| compound | theory | remark | mass density [g/cm3] |
|---|---|---|---|
| copper-indium-boron glass (71 at.% Cu, 12 at.% In and 17 at.% B) | ML-DFT-r2SCAN | a learned potential made the glass | 8.15 |
| Al-doped TeO₂ glass (19 cation % Al) | ML-r2SCAN+rVV10 | a learned potential made the glass | 5.18 |
| Al₂₂.₁Hf₁₀.₅Si₇.₆O₄₀.₇N₁₉.₁ glass | ML-r2SCAN+rVV10 | a learned potential made the glass | 5.15 |
| amorphous Y50B38Al7Ta5 oxide | ML-r2SCAN+rVV10 | a learned potential made the glass | 4.44 |
| germanium-arsenic-selenium glass (24 at.% Ge, 49 at.% As and 27 at.% Se) | ML-r2SCAN+rVV10 | a learned potential made the glass | 4.70 |
| La-Nb-O glass (cation ratio La:Nb = 62:38) | ML-r2SCAN+rVV10 | a learned potential made the glass | 5.73 |
| Al₂₆.₉Hf₁₂.₆O₅₀.₂N₁₀.₃ glass | ML-r2SCAN+rVV10 | a learned potential made the glass | 5.71 |
| tungsten-barium-silicon-carbon glass (36 at.% W, 18 at.% Ba, 24 at.% Si and 22 at.% C) | ML-DFT-r2SCAN | a learned potential made the glass | 8.36 |
| amorphous As19Sb81 | ML-r2SCAN+rVV10 | a learned potential made the glass | 5.97 |
| IGZO glass (Zn:In:Ga = 48:46:6) | ML-r2SCAN+rVV10 | a learned potential made the glass | 6.26 |
| indium-germanium-arsenic-tellurium glass (12 at.% In, 38 at.% Ge, 41 at.% As and 9 at.% Te) | ML-r2SCAN+rVV10 | a learned potential made the glass | 5.45 |
| amorphous Sb47Ge8Te45 | ML-r2SCAN+rVV10 | a learned potential made the glass | 5.90 |
| amorphous Ti82Ga18 oxide | ML-r2SCAN+rVV10 | a learned potential made the glass | 4.10 |
| amorphous In84Sb16 oxide | ML-r2SCAN+rVV10 | a learned potential made the glass | 6.78 |
| indium-germanium-tellurium-selenium glass (16 at.% In, 13 at.% Ge, 26 at.% Te and 45 at.% Se) | ML-r2SCAN+rVV10 | a learned potential made the glass | 5.15 |
| amorphous Hf60Ti27Nb13 oxide | ML-r2SCAN+rVV10 | a learned potential made the glass | 7.41 |
| iron-strontium-boron glass (82 at.% Fe, 8 at.% Sr and 10 at.% B) | ML-DFT-r2SCAN | a learned potential made the glass | 6.65 |
| phosphorus-tellurium-selenium glass (63 at.% P, 20 at.% Te and 17 at.% Se) | ML-r2SCAN+rVV10 | a learned potential made the glass | 3.78 |
| tantalum-germanium-silicon-boron glass (9 at.% Ta, 4 at.% Ge, 45 at.% Si and 42 at.% B) | ML-DFT-r2SCAN | a learned potential made the glass | 5.56 |
| amorphous Ga80Sn20 oxide | ML-r2SCAN+rVV10 | a learned potential made the glass | 5.63 |
| cobalt-iron-boron glass (67 at.% Co, 5 at.% Fe and 28 at.% B) | ML-DFT-r2SCAN | a learned potential made the glass | 8.10 |
| indium-germanium-tellurium glass (3 at.% In, 38 at.% Ge and 59 at.% Te) | ML-r2SCAN+rVV10 | a learned potential made the glass | 5.51 |
| Ta₂₄.₈Al₁₁.₇O₃₁.₈N₃₁.₈ glass | ML-r2SCAN+rVV10 | a learned potential made the glass | 7.72 |
| amorphous Hf53Sb35P12 oxide | ML-r2SCAN+rVV10 | a learned potential made the glass | 6.96 |